4H-SiC (000-1)/Cr interface
functional: ML-r²SCAN with HSE06 band edges
remark: this method failed a lab check
n-type SBH: 1.21 eV

Mo2C (111)–Rh (111) interface
functional: ML-r²SCAN+rVV10
remark: this method failed a lab check
work of interfacial separation per unit area: 4.26 J/m²

amorphous Nd0.7Hf0.3O1N0.43 on 4H-SiC
functional: ML-r²SCAN with hybrid band edges
remark: a learned potential made the glass; this method failed a lab check; 4f levels left out
electron tunneling barrier: -0.12 eV

CuAl on Ga2AsSb(001)
functional: ML-r²SCAN with HSE06 band edges
remark: this method failed a lab check
n-type SBH: 0.06 eV

HgAsP(001) surface (P4_12_12, no. 92)
functional: ML-r²SCAN
ΔE_COOH* (r2SCAN): 0.11 eV

Sc4PtGa12 (Im-3m)
functional: ML-r²SCAN
K0: 98 GPa

melt-quenched amorphous Si–Y–O–N (31.8 at.% Si, 8.4 at.% Y, 26.9 at.% O and 32.9 at.% N)
functional: ML-r²SCAN with HSE06's shift
remark: a learned potential made the glass; this method failed a lab check
predicted Tauc gap energy ET: 4.64 eV

LaTlSe2(0001) surface (R-3m, no. 166), from the bulk band edges
functional: ML-r²SCAN+rVV10
E_vac − E_VBM: 4.15 eV

Sb2SiGa3 (R-3m, no. 166)
functional: ML-GGA-PBEsol
shear modulus G: 31.2 GPa

Mn3O4F2 (Cm, no. 8)
functional: ML-HSE
optical dielectric constant: 5.31

InAsTe3 (P3m1, no. 156)
functional: ML-r²SCAN+rVV10
remark: without LO-TO splitting
highest optical phonon frequency at Γ: 200 1/cm

Hf2CrNaO6(11-1) surface (C2/c, no. 15), from the bulk band edges
functional: ML-r²SCAN+U
E_vac − E_VBM: 5.58 eV